Estimated by a model fitted to DFT

Crystal  Symmetry  System  Theory  Remark  Result
4H-carborundum  -  Zr–Cl complex (ZrSi–ClC)  estimated HSE06  shallow levels aren't counted  ε(0/−) − E_v 2.75 eV
beta-gallia  C2/m, No. 12  N–B complex (NO–BGa)  estimated HSE06  -  binding energy (B_Ga[+] + N_O[4+] + h⁺ ⇌ (B_Ga-N_O)[6+], isolated defects minus complex) 1.88 eV
ordered Si0.5Ge0.5  F-43m, No. 216  interstitial Al (Al_i) diffusion, ordered zinc-blende, -1 charge state  estimated HSE06  -  migration barrier 1.05 eV
indium gallium zinc oxide (InGaZnO4)  P2/m, No. 10  H–La complex (H_i–La_Ga), an ordered alloy  ML-HSE06  -  binding energy (La_Ga[0] + H_i[+] ⇌ (La_Ga-H_i)[+], isolated defects minus complex) 0.28 eV
magnesia (MgO)  -  interstitial Sb (Sb_i) diffusion, +1 charge state  ML-r2SCAN  -  migration barrier 0.82 eV
wurtzite ZnO  P63mc  Nb on Zn's site next to Sn on Zn's site  estimated HSE06  -  binding energy (neutral pair from neutral constituents, isolated defects minus complex) 0.28 eV
CaF2  Fm-3m  O on F's site next to Sn on Ca's site  ML-predicted HSE06  -  binding energy (Fermi level in the middle of the gap, isolated defects minus complex) 2.58 eV
zinc-blende GaAs  F-43m  P on Ga's site next to a vacancy of As  estimated HSE06  shallow levels aren't counted  ε(+/0) − E_v 0.88 eV
indium sesquioxide (In2O3)  Ia-3, No. 206  vacancy-mediated Mn diffusion on the In sublattice, bixbyite, +1 charge state  estimated HSE06  -  migration barrier 2.7 eV
2H-tungsten(IV) selenide  P63/mmc, No. 194  Ni–H complex (Ni_i–H_i)  ML-estimated HSE06  -  binding energy (H_i[+] + Ni_i[0] ⇌ (H_i-Ni_i)[+], isolated defects minus complex) 0.15 eV
HfO2  Pca21  F on O's site next to Lu on Hf's site  ML-estimated HSE06  shallow levels aren't counted  ε(+/0) − E_v 0.4 eV
cuprite (dicopper oxide)  -  O–Li complex (O_i–Li_Cu)  ML-predicted HSE06  -  binding energy (Li_Cu[0] + O_i[0] ⇌ (Li_Cu-O_i)[0], isolated defects minus complex) 0.66 eV
C  Fd-3m  Au on C's site next to a vacancy of C  surrogate HSE06  shallow levels aren't counted  ε(0/−) − E_v 1.72 eV
germanium (Ge)  -  O–Ni complex (O_i–Ni_i)  ML-estimated HSE06  -  binding energy (Fermi level at the conduction band minimum, isolated defects minus complex) 0.37 eV
elemental silicon (Si)  -  Pd–Bi complex (PdSi–BiSi)  ML-HSE06  shallow levels aren't counted  ε(0/−) − E_v 0.88 eV
aluminium oxide (Al2O3)  R-3c, No. 167  vacancy-mediated Li diffusion on the Al sublattice, corundum, -5 charge state  ML-predicted HSE06  -  migration barrier 2.13 eV
BeO  P63mc  P migration by the vacancy mechanism, wurtzite, on O's site, paired with a vacancy of O, charge +1  surrogate r2SCAN  -  migration barrier 3.04 eV
hexagonal germanium oxide  -  Cr–As complex (Cr_i–As_O)  surrogate HSE06  -  binding energy (As_O[−] + Cr_i[+] ⇌ (As_O-Cr_i)[0], isolated defects minus complex) 1.72 eV
cubic Y2O3  Ia-3  Be on Y's site next to Te on O's site  surrogate HSE06  -  binding energy (Be_Y[+] + Te_O[2+] ⇌ (Be_Y-Te_O)[3+], isolated defects minus complex) 3.82 eV
ceria (cerium(IV) oxide)  -  Se–La complex (SeO–LaCe)  surrogate HSE06  shallow levels aren't counted  ε(7+/5+) − E_v 0.35 eV
aluminium nitride (AlN)  -  Lu–Li complex (LuAl–LiAl)  ML-predicted HSE06  shallow levels aren't counted  ε(−/2−) − E_v 1.87 eV
alpha-quartz SiO2  P3221  Cd on Si's site next to N on O's site  ML-HSE06  -  binding energy (Cd_Si[−] + N_O[0] ⇌ (Cd_Si-N_O)[−], isolated defects minus complex) 1.85 eV
titania (TiO2)  I41/amd, No. 141  interstitial P (P_i) diffusion, anatase, -1 charge state  estimated r2SCAN  -  migration barrier 1.48 eV
indium(III) phosphide (InP)  -  vacancy-mediated I diffusion on the P sublattice, +1 charge state  ML-predicted r2SCAN  -  migration barrier 2.55 eV